Estimates, from a fitted model

By comparison, the ML-estimated minimum direct gap of Ba3Tl4Si2Se9 is 2.3 eV.